Estimated by a model fitted to DFT

1. monoclinic hafnium oxide (P21/c, #14), pair made of a tin-on-hafnium substitution and a boron-on-hafnium substitution: ML-hybrid DFT (HSE06) association energy (n-type limit, E_F = E_c, > 0 is attractive) -0.15 eV
2. wurtzite zinc oxide, diffusion of the Sr_Zn-Vac_Zn complex, 2- charge state: estimated DFT (r2SCAN) migration barrier 1.48 eV
3. ZnTe (F-43m), Hf migration by the interstitial mechanism, zinc-blende, charge +2: ML-DFT (r2SCAN) migration barrier 1.5 eV
4. wurtzite GaN (P63mc), Si on Ga's site next to Ti on Ga's site: surrogate hybrid DFT (HSE06) association energy ((Si_Ga-Ti_Ga) (q = +1) formed from Si_Ga (q = +1) + Ti_Ga (q = 0), > 0 is attractive) 0.08 eV